Estimates for ideal, clean interfaces

Crystal; Method; Remark; Result
I41/amd Sn (101)/P42/mnm ZnSb2O6 (101) interface; ML-r²SCAN+rVV10; this method failed a lab check: work of separation; ideal work of separation (W_sep) 1.29 J/m²
Im-3m Ta (111)/P-6m2 TaN (10-11) interface; ML-r²SCAN+rVV10; -; ideal work of separation (W_sep) 4.98 J/m²
Pm-3m RbGeI3 (100)/Pnnm FeSe2 (101) interface; ML-r²SCAN+rVV10; -; ideal work of separation (W_sep) 0.38 J/m²
C2/m Ni3Sn4 (001)/F-43m BeS (110) interface; ML-r²SCAN+rVV10; this method failed a lab check: work of separation; ideal work of separation (W_sep) 0.52 J/m²
Fddd TiSi2 (001)/R-3m CaCN2 (01-12) interface; ML-r²SCAN+rVV10; this method failed a lab check: work of separation; ideal work of separation (W_sep) 0.83 J/m²
P-3m1 CaZn2P2 (10-11)/Cmc21 Cs2S3 (010) interface; ML-r²SCAN+rVV10; -; ideal work of separation (W_sep) 0.4 J/m²
Fd-3m La2Hf2O7 (110)/Pm-3m Na3OCl (110) interface; ML-r²SCAN+rVV10; -; ideal work of separation (W_sep) 0.91 J/m²
Li (110) coating on Nb2C (01−11); ML-r²SCAN+rVV10; this method has passed no lab check, and failed one on pairs that react; separation work 1.98 J/m²
Fm-3m Rh2P (100)/Pm-3m RbGeI3 (100) interface; ML-r²SCAN+rVV10; this method failed a lab check: work of separation; ideal work of separation (W_sep) 1.94 J/m²
Fdd2 PdF4 (010)/C2/m Al2O3 (100) interface; ML-r²SCAN+rVV10; -; ideal work of separation (W_sep) 0.55 J/m²
R32 Ni3S2 (10-11)/Cmcm ZrSi (010) interface; ML-r²SCAN+rVV10; -; ideal work of separation (W_sep) 1.87 J/m²
I4/mmm In (101)/Fm-3m HoAs (100) interface; ML-r²SCAN+rVV10; -; ideal work of separation (W_sep) 0.91 J/m²